Approximate values from a learned model for possibly hypothetical materials (not first-principles results)

At the ML-HSE06 level, RbLiCdSe2 [I-4m2, No. 119] shows an ion-clamped dielectric constant of 4.65.

According to ML-r²SCAN, Cs2RbBi [P6_3/mmc, No. 194] has an ion-clamped dielectric constant (r²SCAN) of 7.23.

According to ML-r2SCAN+U and HSE06, Pa3Ga2FeSi6O24 [P1, No. 1] has an ion-clamped dielectric constant of 3.20.

At the ML-HSE06 level, AgInTeSe [I2_12_12_1, No. 24] shows an ion-clamped dielectric constant of 7.86.

According to ML-HSE06, SrAg2GeSe2S2 [C2, No. 5] has an ion-clamped dielectric constant of 6.23.

According to ML-HSE06, BaSrZrS4 [P21/m] has an ion-clamped dielectric constant of 4.48.

At the ML-HSE06 level, Sr3CaHfWO9 [P63mc] shows an ion-clamped dielectric constant of 3.63.

According to ML-HSE06, MgP2 [P43212] has an ion-clamped dielectric constant of 6.64.